ML-RPBE gives CuPt2O3(212) (P2/m) a H adsorption energy (RPBE) of -0.8 eV.
ML-RPBE predicts that Cu3MgS4(110) (I-42m) has a ΔE_OH* (RPBE) of 0.5 eV.
an ML model of the study of adsorption in HSE06+D4 (starting from r2SCAN's structures) gives CaCu6Au6(321) (Im-3m) a nitrogen adsorption energy E_ads at the HSE06-D4 level of 1.1 eV.
an ML model of the study of adsorption in HSE06 (starting from r2SCAN's structures) predicts that LaAu6Ga4(010) (P21212) has an Ead of S using HSE06 of -1.1 eV.
an ML model of the study of adsorption in HSE06 (starting from r2SCAN+rVV10's structures) predicts that SrZnNiO3(023) (C2/m) has a CO adsorption energy (HSE06) of -0.8 eV.
an ML model of the study of adsorption in HSE06 (starting from r2SCAN's structures) gives CaMgIr4Ga4(001) (P4/mmm) an Ead of H using HSE06 of -0.3 eV.
ML-r2SCAN meta-GGA predicts that Cu3AgGe2Pd3(103) (P4/mmm) has an adsorption energy of NH3 calculated with the r²SCAN functional of -0.7 eV.
ML-RPBE predicts that the (010) surface of YNbB4 (Pbam) has a H adsorption energy (RPBE) of -1.0 eV.
ML-RPBE predicts that the (111) surface of Li24Pd7Rh (Cmcm) has an O adsorption energy (RPBE) of -1.8 eV.
an ML model of the study of adsorption in HSE06 (starting from r2SCAN's structures) predicts that DyZrSi(102) (P4/nmm) has an Ead of H using HSE06 of -1.3 eV.
ML-r2SCAN meta-GGA predicts that SrSiN2(010) (Cmce) has a ΔE_S* (r2SCAN) of -0.9 eV.
ML-r2SCAN meta-GGA gives Pd4Cu3Sb(001) (Pmma) a ΔE_S* (r2SCAN) of -1.3 eV.
ML-r2SCAN meta-GGA predicts that EuNi5(10-10) (P6/mmm) has an adsorption energy of NH3 calculated with the r²SCAN functional of -0.9 eV.
ML-RPBE predicts that UPaS2(001) (P4/m) has an O adsorption energy (RPBE) of -1.7 eV.
ML-RPBE predicts that CuMg7O8(110) (P4/mmm) has a Cl adsorption energy (RPBE) of -0.2 eV.
ML-RPBE gives the (11-20) surface of GdYO3 (R-3c) a H adsorption energy (RPBE) of 0.5 eV.
ML-RPBE gives the (111) surface of CaZn7 (Fm-3m) a ΔE_COOH* (RPBE) of -0.6 eV.
ML-BEEF-vdW, on RPBE's structures gives ScZr2P(010) (Cmcm) an adsorption energy ΔE_ads of OH calculated with the BEEF-vdW functional of -2.1 eV.
an ML model of the study of adsorption in HSE06 (starting from r2SCAN's structures) predicts that BiCoPt2(102) (P4/mmm) has a NH3 adsorption energy (HSE06) of -0.7 eV.
ML-RPBE gives K5TiSe2(001) (I4/mmm) an O adsorption energy (RPBE) of -1.4 eV.
ML-RPBE gives the (100) surface of Sr2Ga2Ag10TeSe10 (P-1) a ΔE_OOH* (RPBE) of 3.9 eV.
ML-RPBE gives Sc6AsSe3S2(10-1) (C2/m) a H adsorption energy (RPBE) of 0.2 eV.
ML-RPBE predicts that the (110) surface of Pt3Sb2 (Cmcm) has a C adsorption energy (RPBE) of 3.7 eV.
an ML model of the study of adsorption in HSE06 (starting from r2SCAN's structures) predicts that NbRhGe(011) (Pnma) has an Ead of H using HSE06 of -0.9 eV.
ML-r2SCAN meta-GGA predicts that the (001) surface of Ru2SnTe (P21/m) has a ΔE_S* (r2SCAN) of -1.1 eV.
ML-RPBE gives the (22-41) surface of TiMoAs (P-62m) a N adsorption energy (RPBE) of -2.0 eV.
ML-RPBE predicts that Ca4Hf3TeO13(11-20) (R3m) has a H adsorption energy (RPBE) of -0.6 eV.
ML-r2SCAN meta-GGA predicts that SrNiSn3(110) (I4mm) has a ΔE_H* (r2SCAN) of -0.2 eV.
ML-r2SCAN meta-GGA predicts that Fe5B3Te2O18(101) (C2/m) has a ΔE_N* (r2SCAN) of 2.3 eV.
an ML model of the study of adsorption in HSE06+D4 (starting from r2SCAN's structures) gives Mg2Zn4Cu7Pd20(10-10) (P-62m) a chlorine adsorption energy E_ads at the HSE06-D4 level of -1.4 eV.
ML-r2SCAN meta-GGA predicts that the (012) surface of LaPd2As2 (P21/m) has a ΔE_H* (r2SCAN) of -0.1 eV.
an ML model of the study of adsorption in HSE06 (starting from r2SCAN's structures) predicts that Sc2FePd(001) (P4/mmm) has an Ead of F using HSE06 of -2.5 eV.